Estimates for ideal, clean interfaces

According to surrogate r2SCAN+rVV10, the cubic Ca (110)/L21 Co2FeAl (100) interface has a work of separation of 2.7 J m⁻². At the surrogate r2SCAN+rVV10 level, the monoclinic NbTe2 (10-1)/rhombohedral GaF3 (10-14) interface (remark: this method failed a lab check: work of separation) shows a work of separation of 0.5 J m⁻². According to surrogate r2SCAN+rVV10, the bcc Cr (110)/tetragonal HgCdTe2 (100) [zincblende (110)] interface (remark: this method failed a lab check: work of separation) has a work of separation of 2 J m⁻². According to surrogate r2SCAN+rVV10, the B2 ErMg (111)/ε-ZnO2H2 (001) interface (remark: this method failed a lab check: work of separation) has a work of separation of 2.5 J m⁻². According to surrogate r2SCAN+rVV10, the B2 TbMg (100)/orthorhombic LaRh (010) interface has a work of separation of 1.4 J m⁻². At the surrogate r2SCAN+rVV10 level, the hexagonal Hf2S (10-12)/cubic V3Si (100) interface shows a work of separation of 3.8 J m⁻². According to surrogate r2SCAN+rVV10, I-42d CuInTe2(110) on R-3 ZnSnF6(01-12) has a work of separation of 0.3 J m⁻². At the surrogate r2SCAN+rVV10 level, the Heusler Co2MnSn (100)/tetragonal CdZnTe2 (001) [zincblende (100)] interface (remark: this method failed a lab check: work of separation) shows a work of separation of 1.9 J m⁻². At the surrogate r2SCAN+rVV10 level, the bcc W (100)/B2 TiTc (100) interface shows a work of separation of 9 J m⁻². According to surrogate r2SCAN+rVV10, the fcc Pd (111)/cubic CuI (110) interface (remark: this method failed a lab check: work of separation) has a work of separation of 1.4 J m⁻². According to surrogate r2SCAN+rVV10, the wurtz-stannite Cu2ZnSiS4 (010)/cubic Ge (111) interface has a work of separation of 0.9 J m⁻². According to surrogate r2SCAN+rVV10, P6/mmm LaZn5(0001) on Pm-3m MgAg(110) has a work of separation of 2.3 J m⁻². At the surrogate r2SCAN+rVV10 level, the monoclinic Ga2O3 (100)/orthorhombic Ba3P4 (110) interface shows a work of separation of 0.8 J m⁻². According to surrogate r2SCAN+rVV10, the cubic PtAl (100)/hexagonal AuSn (10-11) interface has a work of separation of 1.9 J m⁻². According to surrogate r2SCAN+rVV10, the tetragonal TaAs (103)/orthorhombic VB (010) interface has a work of separation of 3.7 J m⁻². At the surrogate r2SCAN+rVV10 level, P63/mmc Mo2GaC(10-10) on F-43m ScPtSb(100) (remark: this method failed a lab check: work of separation) shows a work of separation of 1.6 J m⁻². At the surrogate r2SCAN+rVV10 level, the cubic BaMoO3 (100)/cubic NiAl (111) interface shows a work of separation of 2.3 J m⁻². At the surrogate r2SCAN+rVV10 level, the SnSe (010) (Cmcm)/orthorhombic Sb2Se3 (100) interface shows a work of separation of 0.3 J m⁻². At the surrogate r2SCAN+rVV10 level, P3121 IrGe4(10-11) on P21/m ZrTe3(001) shows a work of separation of 0.5 J m⁻². According to surrogate r2SCAN+rVV10, Pa-3 PdSb2(100) on Pnma SrNbO3(010) has a work of separation of 1.3 J m⁻². According to surrogate r2SCAN+rVV10, I4/mmm WSi2(101) on P4/mmm NbIr(100) has a work of separation of 4.7 J m⁻². At the surrogate r2SCAN+rVV10 level, the cubic Mg2Sn (110)/cubic SrTiO3 (110) interface shows a work of separation of 1.5 J m⁻². At the surrogate r2SCAN+rVV10 level, the cubic Ir (111)/marcasite-type CuSe2 (001) interface shows a work of separation of 2.5 J m⁻². According to surrogate r2SCAN+rVV10, the tetragonal BaSrTi2O6 (110) [perovskite (100)]/α-NdB3O6 (10-1) interface has a work of separation of 1.3 J m⁻².